Fe₆BRh₅Au₄ (#160)
functional: ML-r²SCAN
optical absorption per unit volume of a small spherical particle in water between 400 and 700 nm: 14.0 μm²/μm³

Sc₂SiAl₂ (#71)
functional: ML-r²SCAN
optical absorption per unit volume of a small spherical particle in water between 400 and 700 nm: 14.7 μm²/μm³